Predictions of a model fitted to DFT.

crystal	symmetry	case	functional	surface energy σ [J/m²]
Ru₃Cu₅S₄	R3̄m	(112̄0) surface plane	ML-DFT (r2SCAN)	0.77